La3AuO6 (P2/m), (10-1)-oriented surface by ML-r2SCAN meta-GGA -> VBM depth below vacuum 5.43 eV
Ti3Fe8Zn (P3m1) by ML-r2SCAN meta-GGA -> formation enthalpy -0.11 eV atom⁻¹
amorphous Zn63Ge24W13 oxide by ML-r²SCAN+rVV10 (remark: a learned potential made the glass) -> formation energy -1.78 eV atom⁻¹
BiAlO3 (C2/m) by ML-r2SCAN meta-GGA -> orientation-averaged linear expansion coefficient α(300 K) 5.6 ×10⁻⁶ K⁻¹
C6H12O2N2 (P-1) by ML-r²SCAN+rVV10 -> effective mass of holes 5.9 m_0
Cr2MnGaN (Pmm2) by ML-r2SCAN meta-GGA -> bare plasma frequency ωpl 2.60 eV
InAlF4 (C2/m), (20-1) surface by ML-r²SCAN+rVV10 -> VBM depth below vacuum 5.59 eV
Al2SnTe (I-42d), (001)-oriented surface, from the bulk band edges by ML-r²SCAN+rVV10 -> VBM depth below vacuum 5.08 eV
BaSnF6 (R-3), O on F's site by ML-r²SCAN with HSE06 band edges (remark: further charges may be stable) -> (+1/0) thermodynamic transition level above the valence band edge 1.92 eV
crystalline Mo3Ru on amorphous Al2O3 by ML-r2SCAN meta-GGA (remark: a learned potential made the glass; this method failed a lab check) -> Φm,eff 4.35 eV
K7BeH16OsAu3 (P4122) by ML-r2SCAN meta-GGA -> me* 0.92 m_0
Sc3HfGa4 (Pmma) by ML-r2SCAN meta-GGA -> estimated band gap 0.00 eV
CuAu(101)/MgTiO3(10−14) (ilmenite type) by ML-r²SCAN+rVV10 with HSE06 band edges -> ΦBn 1.43 eV
RbAu(110) on top of TiNiSn(100) by ML-r²SCAN+rVV10 with HSE06 band edges -> hole barrier from RbAu into TiNiSn -0.09 eV
elpasolite Cs2KCrF6, (111)-oriented surface by ML-r²SCAN+D4 -> surface energy γ 0.44 J m⁻²
non-crystalline Ge-Si-S (30 at.% Si and 18 at.% S, balance Ge) by ML-r²SCAN+rVV10 (remark: a learned potential made the glass) -> mass density ρm 3.98 g cm⁻³
CrInO3 (P-4m2) by ML-r2SCAN meta-GGA -> me* 0.35 m_0
YPt2 contact on BeTe(110) by ML-r²SCAN with HSE06 band edges (remark: this method failed a lab check) -> ΦBn 1.66 eV
CrHfTaO6 (P42nm) by ML-r²SCAN+U -> me* 1.52 m_0
YB2 contact on GaSb(110) by ML-r²SCAN with HSE06 band edges (remark: this method failed a lab check) -> ΦBn 0.36 eV
MgHg2CdTe4 (I-42m), Li_Hg, in the growth that favours it most by ML-r²SCAN+rVV10 with HSE06 band edges (remark: further charges may be stable) -> defect formation enthalpy with the Fermi energy at midgap 0.27 eV
CsCrP2N6S (C2) by ML-HSE06 hybrid DFT -> estimated band gap 3.20 eV
non-crystalline S-Te-Ga (21 at.% Te and 7 at.% Ga, balance S) by ML-r²SCAN with HSE06's shift (remark: a learned potential made the glass; this method failed a lab check) -> estimated optical band gap (Tauc) 1.12 eV
P3121 GaPO4(0001) on 6H SiC(0001)B by ML-r²SCAN+rVV10 with HSE06 band edges -> hole barrier from GaPO4 into SiC -3.32 eV